Estimates, from a fitted model

ML-estimated total thermal conductivity [W/(m K)]
As5BaMg2Tm3: 1.6
CuSbTm: 8
Cd2Ge: 12
Pr2C2O7: 1.5
Br2Xe: 1.1
BrCdClNi3O6: 2.5
Ge6O23Pr6S: 2.7
CuSb3Zr5: 11